Surrogate-model predictions (not simulated directly)

ML-r2SCAN run on MoTaZr7(22-43) slab in R3, No. 146 finished: surface energy = 1.8 J/m²
ML-r2SCAN+rVV10 with HSE06 band edges run on Rh(100)–monolayer GaTe interface (remark: this method failed a lab check) finished: n-SBH = 0.9 eV
ML-r2SCAN run on CdTi on amorphous Al2O3 (remark: a learned potential made the glass) finished: unrelaxed interfacial separation energy per unit area = 1.2 J/m²
ML-r2SCAN run on CrB-type GaNd finished: shear modulus = 36 GPa
ML-r2SCAN run on Nb2Sn2O7 in Fd-3m, No. 227 finished: CBM effective mass = 1.1 m_0
ML-r2SCAN+rVV10 run on In12CuLi6(0001) slab in R-3, No. 148 finished: work function Φ = 3.8 eV
ML-HSE06 run on HfOSe in P213, No. 198 finished: electronic contribution to the dielectric constant = 7.0
ML-HSE06 run on MgNa2Ge3O8 in P21, No. 4 finished: estimated energy band gap = 5.1 eV